Estimates, from a fitted model

Columns: ML-estimated band gap [eV]; ML-estimated bulk modulus B [GPa]
YTlMo2O8 | 3.26 70
RbNbTe2S7 | 1.75 21.3
CsK0.4Na1.6Sb | 0.81 18.1
Cs0.5In0.5Sb2S4Cl | 1.95 22.4
Zn1.88Cu0.12GeO4 | 3.99 114
InHoO3 | 3.72 167
Te0.45PbSe0.35S0.194N0.006 | 0.34 45.5
Fe0.97Al0.03Br2 | 4.07 20.5
Sr2As0.76Bi1.24Se5 | 0.98 40.5
Bi8I2O11 | 2.56 39.7
Na3WO4F | 5.07 43.2
GaAsH4O6 | 5.16 41.7
TmBr0.09I2.91 | 3.48 15.2
tetragonal BaLa2HgS5 (I4/mcm, #140) | 2.40 55
Dy3In0.2V0.3GeO7 | 3.39 140
RbY6BrO12 | 3.52 124
Ba6Ge6H12Se24 | 2.43 26.8
Yb0.4Ni1.6GeO4 | 3.11 174
K2GeAs2S9 | 2.38 17.1
Sr2GeO4 | 5.08 88
tetragonal TmNb0.4V1.6BiO8 (I4_1/amd, #141) | 2.65 121
Bi4Ge2.23Si0.77O12 | 3.97 68
ordered CuTe0.5Se1.5 | 0.73 53
Bi1.88Sb0.12Te3 | 0.17 35.3
CsLaTe2 | 2.63 25.1
Ag2Sb3HSe2S4 | 1.69 25.8
CdZnGe2As4 | 0.86 69
Na3As5Se3S6 | 2.05 20.0
BiI0.8Br0.2 | 0.20 19.3
Rb4Cu9Te12As4 | 0.96 22.7
Ge0.03Bi0.97AsS | 0.62 46.6
CsEu(SeO3)2 | 2.79 33.5